Machine-learning estimates, not calculations

crystal; space group; case; functional; migration barrier [eV]
zinc-blende gallium(III) arsenide; -; diffusion of the Cl_{As}-Vac_{As} complex, charge state +3; ML-predicted DFT-r2SCAN; 2.33
CdTe; F-43m; Hf migration by the vacancy mechanism, zinc-blende, on Cd's site, paired with a vacancy of Cd, charge -2; surrogate DFT-r2SCAN; 1.42
SnO2; P42/mnm; C migration by the vacancy mechanism, rutile, on O's site, paired with a vacancy of O, charge -2; ML-DFT-HSE06; 3.1
α-quartz germanium oxide; -; migration of the Nb interstitial, charge state +1; estimated DFT-r2SCAN; 1.54
SrTiO3; I4/mcm; Si migration by the interstitial mechanism, tetragonal, charge 0; ML-predicted DFT-HSE06; 1.31
BeO; P63mc; vanadium migration by the interstitial mechanism, wurtzite, charge +3; ML-estimated DFT-HSE06; 1.95
tetragonal zirconium oxide; -; migration of the Be interstitial, charge state +2; surrogate DFT-r2SCAN; 1.17
GaN; P63mc; W migration by the interstitial mechanism, wurtzite, charge +6; surrogate DFT-r2SCAN; 2.17
zinc-blende gallium(III) phosphide; -; diffusion of the F_{P}-Vac_{P} complex, charge state +3; ML-predicted DFT-r2SCAN; 2.37
wurtzite zinc(II) oxide; -; migration of the C interstitial, charge state 0; ML-predicted DFT-HSE06; 1.69
ordered zinc-blende SiGe; -; migration of the Ru interstitial, charge state +1; ML-estimated DFT-r2SCAN; 0.85
fcc nickel; -; diffusion of the B_{Ni}-Vac_{Ni} complex; surrogate DFT-r2SCAN; 1.08
TaC; Fm-3m; Zn migration by the vacancy mechanism, rock-salt, on C's site, paired with a vacancy of C; estimated DFT-r2SCAN; 5.69
Al2O3; C2/m; C migration by the interstitial mechanism, θ-phase, charge 0; surrogate DFT-r2SCAN; 1.53
hexagonal boron nitride; -; migration of the Co interstitial, charge state 0; ML-estimated DFT-HSE06; 0.14
4H-silicon carbide; -; diffusion of the O_{Si}-Vac_{Si} complex, charge state -1; estimated DFT-r2SCAN; 6.49
bixbyite yttrium(III) oxide; -; migration of the Pd interstitial, charge state +3; surrogate DFT-r2SCAN; 1.62
La2O3; P-3m1; vanadium migration by the interstitial mechanism, hexagonal, charge +1; surrogate DFT-r2SCAN; 1.27
Ge; Fd-3m; P migration by the interstitial mechanism, diamond-cubic, charge 0; surrogate DFT-HSE06; 0.46
ordered zinc-blende GaInAs2; -; migration of the Co interstitial, charge state +2; ML-estimated DFT-r2SCAN; 0.42
bixbyite scandium(III) oxide; -; migration of the N interstitial, charge state -1; surrogate DFT-r2SCAN; 1.54
orthorhombic disilicon dinitride oxide; -; migration of the Ta interstitial, charge state 0; ML-estimated DFT-HSE06; 0.95
zinc-blende ZnTe; -; diffusion of the W_{Zn}-Vac_{Zn} complex, charge state -2; estimated DFT-r2SCAN; 1.67
rhombohedral lithium tantalate; -; migration of the Na interstitial, charge state +1; surrogate DFT-r2SCAN; 1.77